Estimated by a model fitted to DFT

| formula | symmetry | system | functional | migration barrier [eV] |
|---|---|---|---|---|
| ZrO2 | P21/c | Mn migration by the vacancy mechanism, monoclinic, on Zr's site, paired with a vacancy of Zr, charge -1 | surrogate DFT-HSE06 | 2.78 |
| β-Si3N4 | - | Sn_i migration, charge state +1 | ML-DFT-r2SCAN | 0.19 |
| θ-Al2O3 | - | V_Al-mediated Sr_Al diffusion, charge state -4 | ML-DFT-r2SCAN | 2.98 |
| 3C-SiC | - | P_i migration, charge state +3 | ML-estimated DFT-HSE06 | 2.43 |